ML-r²SCAN+U+rVV10 gives monoclinic ordered Cs0.25Rb0.75MoBr4.5Cl1.5 (Cm, monoclinic) a CBM effective mass of 2.8 m0.